Approximate values from a learned model for known or invented materials (not simulated directly):

a Ga₀.₃₇₅In₀.₆₂₅As/Sn₀.₀₃₁₂₅Ge₀.₉₆₈₇₅ heterostructure, pseudomorphic on GaAs(110) was studied in ML-HSE06 + spin-orbit coupling (remark: this method failed a lab check), where its conduction band offset ΔE_c (positive if lower in the first layer) equals 0.29 eV. Within ML-HSE06 + spin-orbit coupling, In0.5Ga0.5As0.0625Sb0.9375/In0.3125Al0.5625Ga0.125Sb on GaAs(001) (remark: this method failed a lab check) is found to have a conduction band offset ΔE_c (positive if lower in the first layer) of 0.14 eV. a Ga₀.₀₆₂₅In₀.₉₃₇₅P/Ga₀.₅₆₂₅In₀.₄₃₇₅As heterostructure, pseudomorphic on InP(001) was studied in ML-HSE06 + spin-orbit coupling (remark: this method failed a lab check), where its conduction band offset ΔE_c (positive if lower in the first layer) equals -0.30 eV. Within ML-HSE06 + spin-orbit coupling, an AlSb/Ga₀.₃₁₂₅Al₀.₆₈₇₅Sb heterostructure, pseudomorphic on GaSb(110) (remark: this method failed a lab check) is found to have a conduction band offset ΔE_c (positive if lower in the first layer) of 0.01 eV.